Approximate values from a learned model for possibly hypothetical materials (not calculations).

Task: estimate the ML-r²SCAN with HSE06's shift result for a-Sc–P–B–O–N (22.6 at.% Sc, 9.4 at.% P, 5.6 at.% B, 55.5 at.% O and 6.9 at.% N) (remark: a learned potential made the glass; this method failed a lab check).
Answer: predicted Tauc gap 5.0 eV

Q: What does ML-r²SCAN with HSE06's shift give for amorphous Si41Sr40B19 oxide (remark: a learned potential made the glass; this method failed a lab check)?
A: The predicted Tauc gap is 6.2 eV.

Q: What does ML-r²SCAN with HSE06's shift give for amorphous Nb55Y45 oxide (remark: a learned potential made the glass; this method failed a lab check)?
A: The predicted Tauc gap is 4.4 eV.

Task: estimate the ML-r²SCAN with HSE06's shift result for a-GeSiPTe (atomic ratio Ge:Si:P:Te = 31:23:7:39) (remark: a learned potential made the glass; this method failed a lab check).
Answer: predicted Tauc gap 0.6 eV

Task: estimate the ML-r²SCAN with HSE06's shift result for a-Si–Mg–Y–O (14.3 at.% Si, 13.5 at.% Mg, 12 at.% Y and 60.2 at.% O) (remark: a learned potential made the glass; this method failed a lab check).
Answer: predicted Tauc gap 6.0 eV

Q: What does ML-r²SCAN with HSE06's shift give for a-Zr–Ga–O (31.6 at.% Zr, 2 at.% Ga and 66.3 at.% O) (remark: a learned potential made the glass; this method failed a lab check)?
A: The predicted Tauc gap is 5.1 eV.

Task: estimate the ML-r²SCAN with HSE06's shift result for a-Hf–Zr–Al–O–N (32.2 at.% Hf, 4.3 at.% Zr, 2.3 at.% Al, 30.6 at.% O and 30.6 at.% N) (remark: a learned potential made the glass; this method failed a lab check).
Answer: predicted Tauc gap 3.2 eV

Task: estimate the ML-r²SCAN with HSE06's shift result for amorphous Sb26Te51Se23 (remark: a learned potential made the glass; this method failed a lab check).
Answer: predicted Tauc gap 0.7 eV

Task: estimate the ML-r²SCAN with HSE06's shift result for a-Si–Zr–O–N (31.8 at.% Si, 5.2 at.% Zr, 40.9 at.% O and 22 at.% N) (remark: a learned potential made the glass; this method failed a lab check).
Answer: predicted Tauc gap 4.0 eV

Task: estimate the ML-r²SCAN with HSE06's shift result for amorphous Si67B27Ge6 oxide (remark: a learned potential made the glass; this method failed a lab check).
Answer: predicted Tauc gap 7.0 eV

Task: estimate the ML-r²SCAN with HSE06's shift result for a-Hf–Mg–Al–O (23.7 at.% Hf, 11.7 at.% Mg, 2.3 at.% Al and 62.4 at.% O) (remark: a learned potential made the glass; this method failed a lab check).
Answer: predicted Tauc gap 5.6 eV

Q: What does ML-r²SCAN with HSE06's shift give for a-SbPTeS (atomic ratio Sb:P:Te:S = 41:12:41:6) (remark: a learned potential made the glass; this method failed a lab check)?
A: The predicted Tauc gap is 0.6 eV.

Q: What does ML-r²SCAN with HSE06's shift give for a-TiSbTeSe (atomic ratio Ti:Sb:Te:Se = 5:3:85:7) (remark: a learned potential made the glass; this method failed a lab check)?
A: The predicted Tauc gap is 0.5 eV.

Task: estimate the ML-r²SCAN with HSE06's shift result for amorphous Al54La36Fe10 oxynitride with 10% N (remark: a learned potential made the glass; this method failed a lab check).
Answer: predicted Tauc gap 4.4 eV

Q: What does ML-r²SCAN with HSE06's shift give for a-Hf–Al–La–O–N (26.6 at.% Hf, 8.9 at.% Al, 3.1 at.% La, 41.8 at.% O and 19.6 at.% N) (remark: a learned potential made the glass; this method failed a lab check)?
A: The predicted Tauc gap is 3.8 eV.

Q: What does ML-r²SCAN with HSE06's shift give for a-Ta–Ti–Hf–O (14 at.% Ta, 9.9 at.% Ti, 7.1 at.% Hf and 69 at.% O) (remark: a learned potential made the glass; this method failed a lab check)?
A: The predicted Tauc gap is 4.3 eV.

Task: estimate the ML-r²SCAN with HSE06's shift result for amorphous Si90Fe10 oxynitride with 32% N (remark: a learned potential made the glass; this method failed a lab check).
Answer: predicted Tauc gap 4.3 eV

Task: estimate the ML-r²SCAN with HSE06's shift result for a-Ge–Si–O (23.7 at.% Ge, 9.7 at.% Si and 66.7 at.% O) (remark: a learned potential made the glass; this method failed a lab check).
Answer: predicted Tauc gap 5.3 eV

Q: What does ML-r²SCAN with HSE06's shift give for amorphous Hf22Sn6Te72 (remark: a learned potential made the glass; this method failed a lab check)?
A: The predicted Tauc gap is 1.0 eV.

Task: estimate the ML-r²SCAN with HSE06's shift result for a-Al–Zn–O (23 at.% Al, 21.2 at.% Zn and 55.8 at.% O) (remark: a learned potential made the glass; this method failed a lab check).
Answer: predicted Tauc gap 3.6 eV

Q: What does ML-r²SCAN with HSE06's shift give for amorphous Ba72Ta14K14 oxide (remark: a learned potential made the glass; this method failed a lab check)?
A: The predicted Tauc gap is 4.0 eV.

Task: estimate the ML-r²SCAN with HSE06's shift result for a-Mg–Bi–O (29.9 at.% Mg, 16.1 at.% Bi and 54 at.% O) (remark: a learned potential made the glass; this method failed a lab check).
Answer: predicted Tauc gap 3.3 eV

Task: estimate the ML-r²SCAN with HSE06's shift result for amorphous Sb24Te67Se9 (remark: a learned potential made the glass; this method failed a lab check).
Answer: predicted Tauc gap 0.5 eV

Task: estimate the ML-r²SCAN with HSE06's shift result for amorphous Pu48Hf12Te40 (remark: a learned potential made the glass; this method failed a lab check).
Answer: predicted Tauc gap 2.2 eV